Learned estimates of DFT results

formula & space group & case & functional & remark & ε(0/−) − E$_{v}$ [eV] \\
\hline
monoclinic Cu$_{2}$S$_{2}$Se$_{2}$SiZn & C2 & Co$_{\mathrm{Zn}}$ center & ML-r2SCAN with HSE06 band edges & further charges may be stable & 1.61 \\
monoclinic HfLa$_{2}$O$_{7}$Sn & C2 & Dy$_{\mathrm{Hf}}$ center & ML-DD-RSH-CAM & further charges may be stable; 4f levels left out & 1.68 \\
monoclinic LuNbO$_{4}$ & P2/c & H$_{\mathrm{i}}$ center & ML-HSE06 hybrid DFT & further charges may be stable & 4.28 \\
monoclinic O$_{3}$Rb$_{2}$Zn$_{2}$ & C2/m & v$_{\mathrm{Rb}}$ center & ML-r2SCAN with HSE06 band edges & further charges may be stable & 0.75 \\
monoclinic H$_{6}$N$_{16}$Pb$_{2}$S$_{8}$ & C2/m & v$_{\mathrm{S}}$ center & ML-DD-RSH-CAM & further charges may be stable & 2.17 \\
monoclinic Sc$_{3}$Se$_{6}$Y & P2$_{1}$/m & Cr$_{\mathrm{Y}}$ center & ML-HSE06 hybrid DFT & further charges may be stable & 0.48 \\
orthorhombic Ca$_{2}$O$_{4}$Pd & Pbam & Li$_{\mathrm{Ca}}$ center & ML-HSE06 hybrid DFT & further charges may be stable & 0.39 \\
rhombohedral O$_{24}$SrV$_{6}$Zr$_{4}$ & R-3 & Zr$_{\mathrm{Sr}}$ center & ML-r2SCAN with HSE06 band edges & further charges may be stable & 4.35 \\
ZrO2 & Pca21 & Si on Zr's site & ML-DD-RSH-CAM & further charges may be stable & 5.54 \\
rhombohedral B$_{3}$CsF$_{12}$Mg & R-3 & Te$_{\mathrm{F}}$ center & ML-r2SCAN with HSE06 band edges & further charges may be stable & 6.15 \\
Rb3GePS7 & P-1 & As on S's site & ML-HSE06 hybrid DFT & further charges may be stable & 1.73 \\
In2MoO6 & P42/mnm & Nb on Mo's site & ML-HSE06 hybrid DFT & further charges may be stable & 0.68 \\
SiSeS & C2/m & P on Se's site & ML-HSE06 hybrid DFT & further charges may be stable & 1.73 \\
rhombohedral I$_{3}$Sb & R-3 & Sn$_{\mathrm{Sb}}$ center & ML-r2SCAN+rVV10 with HSE06 band edges & further charges may be stable & 0.78 \\
orthorhombic AgBaO$_{9}$P$_{3}$ & P2$_{1}$2$_{1}$2$_{1}$ & N$_{\mathrm{O}}$ center & ML-r2SCAN with HSE06 band edges & further charges may be stable & 1.78 \\
monoclinic BiSe$_{3}$Y & P2$_{1}$/m & vanadium atom occupying an yttrium lattice site & ML-r2SCAN+rVV10 with HSE06 band edges & further charges may be stable & 1.02 \\
BaTl2S4 & Cccm & interstitial S & ML-HSE06 hybrid DFT & further charges may be stable & 1.92 \\
CdIn4P4Se & R3m & S on P's site & ML-DD-RSH-CAM & further charges may be stable & 1.77 \\
C2OF6 & C2 & interstitial F & ML-r2SCAN with HSE06 band edges & further charges may be stable & 3.65 \\
Ag2InGaTe4 & I-4 & Mg on Ga's site & ML-HSE06 hybrid DFT & further charges may be stable & 0.04 \\
orthorhombic CuN$_{2}$Se & Pbca & As$_{\mathrm{Se}}$ center & ML-DD-RSH-CAM & further charges may be stable & 1.69 \\
monoclinic HfNa$_{2}$Te$_{3}$ & C2/m & v$_{\mathrm{Na}}$ center & ML-HSE06 hybrid DFT & further charges may be stable & 0.04 \\
monoclinic As$_{2}$BK$_{3}$ & C2/c & Sn$_{\mathrm{As}}$ center & ML-HSE06 hybrid DFT & further charges may be stable & 1.19 \\
triclinic Ag$_{10}$O$_{13}$Zr$_{4}$ & P-1 & v$_{\mathrm{Zr}}$ center & ML-HSE06 hybrid DFT & further charges may be stable & 0.59 \\
rhombohedral ordered Mg$_{0.5}$Zn$_{0.5}$O & R-3m & N$_{\mathrm{O}}$ center & ML-HSE06 hybrid DFT & further charges may be stable & 1.68 \\
cubic BaF$_{7}$Ta & Pa-3 & Cr$_{\mathrm{Ta}}$ center & ML-r2SCAN with HSE06 band edges & further charges may be stable & 3.52 \\
tetragonal CdCu$_{2}$SiTe$_{4}$ & I-42m & N$_{\mathrm{Te}}$ center & ML-HSE06 hybrid DFT & further charges may be stable & 0.04 \\
monoclinic CCuLiO$_{3}$ & P2$_{1}$/c & H$_{\mathrm{i}}$ center & ML-HSE06 hybrid DFT & further charges may be stable & 1.44 \\
SrMg(AsO4)F & P312 & Te on F's site & ML-r2SCAN with HSE06 band edges & further charges may be stable & 3.78 \\
Cu2CdGeTe2Se2 & Fmm2 & Al on Ge's site & ML-r2SCAN+rVV10 with HSE06 band edges & further charges may be stable & 0.02 \\
orthorhombic Be$_{3}$Cd$_{2}$Mg$_{3}$Se$_{10}$Zn$_{2}$ & Pna2$_{1}$ & Se$_{\mathrm{Mg}}$ center & ML-HSE06 hybrid DFT & further charges may be stable & 1.97 \\
MgTiN2 & I41/amd & Li on Mg's site & ML-HSE06 hybrid DFT & further charges may be stable & 0.00 \\